Estimates, from a fitted model

# ML-estimated bandgap [eV]; ML-estimated melting temperature [K]
Sb2Se0.4S2.6: 1.5 815
Mg3Sb1.96Te0.04: 0.9 1270
Pr3GeAsO9: 4.5 1831
HgH2C2N3ClO: 3.8 501
RbScTe3O8: 3.8 1168
Eu2VCoS6: 0.54 1412
Rh0.25Ga0.75N: 2.0 1796
Ga2Fe2La1.2Nd0.8O9: 2.3 1750
RbCaYTe4O11: 3.7 1197
Cu1.55Ni0.45O: 2.3 1408
Er3Hf4Cu3P7O21: 3.0 1676
Bi4SrTe7: 0.29 968
Rh2Se3: 0.53 1376
Sm2Gd2B2As4O19: 5.4 1606
Gd0.5Nd0.5TiO3: 0.9 2220
TlInS0.5Te1.5: 1.0 1005
LaCu0.4Ni0.6TeO: 1.1 1633
BaCdSe2 [Pmc2_1, #26]: 2.3 1367
Mg3SrIrO6: 1.1 1780
KRbSe: 2.5 1033
Al0.32In0.68CuSe2: 1.4 1273
Ca2V2S3O15: 2.5 1185
K2VCu0.95Au0.05S4 [Fddd, #70]: 1.8 1033
KAg0.02Au0.98Se2 [P4/mbm, #127]: 1.3 837
RbHgI3: 2.6 571
Si2Os: 0.9 1932
SrNaTeF: 3.6 1326
Li2Si1.85Ge0.15O5: 7.7 1369
Ba3SnBi2Se8: 0.9 1251
RbHgSb0.24As0.76Se3 [P2_1/c, #14]: 1.8 749
Sr2YbCeIn4Se11: 1.5 1306
LaSiAgO4: 4.1 1519